Estimates only: a machine-learned model predicted what each named method would give, and no value below is a calculation or measurement. Some random noise has been added.

In the case of a complex of the Zr-on-Si substitution and Pd substituting for Si at nearest-neighbour separation in silicon, the neutral binding energy (referenced to the two isolated neutral defects, positive if pairing is favoured) from ML-estimated HSE06 is 1.52 eV.
This section concerns Ge (Fd-3m) containing a single B interstitial attached to a monovacancy with two Zn substituted in its first shell, whose attachment energy (one extra neutral interstitial joining a neutral cluster, positive if bound) in ML-estimated HSE06 is 4.4 eV.
Note that the ML-estimated HSE06 binding energy (cost of moving the two defects far apart, all species neutral) for the nearest-neighbour configuration of one Mo atom in an interstitial position and a single As atom replacing O in quartz-type GeO2 is 3.0 eV.
The segregation energy (final minus initial energy as the dopant leaves the semiconductor interior for the best interface site) obtained with ML-estimated r2SCAN for the Ru_i defect at the boundary between Si(001) and a film of amorphous Sn0.6Zn0.4O1.6 (remark: an idealized interface; a learned potential made the glass) is about -0.15 eV.
This section concerns the In-on-Si substitution at the interface of Al (fcc) on Si(110) (remark: an idealized interface), whose interfacial dopant segregation energy in ML-estimated r2SCAN is -0.8 eV.
For the binding energy of C at an interstitial site and Ni occupying one Zn site in adjacent positions in the ZnO lattice (remark: all defects neutral), ML-estimated HSE06 yields 3.25 eV.
The entry for the Ni(111)/N-ended ε-Fe2N-type Ta2N(-12-11) junction incorporating 3.9 atoms/nm² of S (remark: this method has passed no lab check, and failed one on pairs that react) records the ML-estimated r2SCAN+rVV10 work of adhesion (energy per area to part the interface into relaxed surfaces, leaving the impurity where the energy is lower) as about 2.0 J/m².
Next is substitutional Sc on the Ge site paired with an interstitial O atom at nearest-neighbour distance in SiGe (F-43m) (remark: all defects neutral), where ML-estimated HSE06 puts the defect-pair binding energy at about 1.7 eV.
The ML-estimated r2SCAN relaxed film-substrate work of separation for an overlayer of Cu(111) on FeSi-type RhSi(001) with H at an areal density of 10.3 nm^-2 at the buried interface (remark: not checked against measurements) is 1.4 J/m2.
For substitutional Ni on the Si site next to Ca on the Ge sublattice in SiGe (F-43m), the ML-estimated HSE06 pair stabilization energy (energy saved by combining two neutral defects into a neutral complex) is 1.8 eV.
The ML-estimated r2SCAN number for the bulk-to-interface segregation energy of one S atom in an interstitial position at the interface between amorphous Al0.6Ti0.4O1.7 and Si(001) (remark: an idealized interface; a learned potential made the glass) is -1.5 eV.
The table lists the ML-estimated r2SCAN bulk-to-interface transfer energy (dopant energy at the best interface site minus that in the semiconductor) for the Zn-on-Si substitution at the interface that Si(001) forms with Ni3Ge (Cu3Au type) (remark: an idealized interface) as about -2.17 eV.
Our ML-estimated HSE06 estimate of the defect-defect binding energy for Si on the Hf sublattice adjacent to substitutional Cu on the Hf site in HfO2 (P21/c) (remark: all defects neutral) is about 0.7 eV.
Turning to TiAl(101) deposited over P at an areal density of 9.8 nm^-2 on NiGe(111) (MnP structure) (remark: this method has passed no lab check, and failed one on pairs that react), the ML-estimated r2SCAN+rVV10 interfacial work of separation (both surfaces relaxed, impurity retained by the one that binds it more strongly) amounts to 1.37 J/m².
For reference, the ML-estimated HSE06 neutral-pair binding energy for Si2N2O (Cmc21) containing Sc substituting for N and the Ag_N substitutional defect as nearest neighbours is about 1.6 eV.
System: an interface holding 4.3 Ti atoms per square nanometre between Nb(110) and tugarinovite-type MoO2(010) (remark: this method has passed no lab check, and failed one on pairs that react); functional: ML-estimated r2SCAN+rVV10; relaxed work of separation (cost per unit area of detaching the film, with the impurity on the more favourable face): 4.3 J/m2.
[ML-estimated HSE06] The pair binding strength (energy by which the neutral pair lies below its separate neutral constituents) for a defect pair in diamond with the C interstitial next to one La atom in place of a host C atom is 2.8 eV.
